{"formula": "monoclinic Li2Te3As3At2Rh3", "sg": "#8", "xc": "ML-r2SCAN+rVV10", "shear modulus G [GPa]": 30.9}
{"formula": "hexagonal GdZnAsO", "sg": "#194", "xc": "ML-r2SCAN", "remark": "without LO-TO splitting", "highest Γ-point phonon frequency [cm⁻¹]": 498}
{"formula": "Si0.65625Ge0.34375/CdSe on InP(001)", "xc": "ML-HSE06 + spin-orbit coupling", "remark": "this method failed a lab check", "valence band offset (Si0.65625Ge0.34375 relative to CdSe) [eV]": 0.90}
{"formula": "trigonal SrGeTeO6", "sg": "#149", "case": "N_O", "xc": "ML-HSE06", "remark": "further charges may be stable", "(-/0) charge transition level above the VBM [eV]": 3.12}
{"formula": "orthorhombic CePtAl", "sg": "#62", "xc": "ML-r2SCAN", "plasma energy [eV]": 2.11}
{"formula": "monoclinic SrCa2P6S18", "sg": "#15", "xc": "ML-r2SCAN", "shear modulus G [GPa]": 9.1}
{"formula": "orthorhombic AgInZrS4", "sg": "#74", "xc": "ML-HSE06", "predicted energy gap [eV]": 1.35}
{"formula": "trigonal ordered Rb1.5K0.5MgCl4", "sg": "#164", "xc": "ML-r2SCAN+rVV10", "effective mass of electrons [m_0]": 0.45}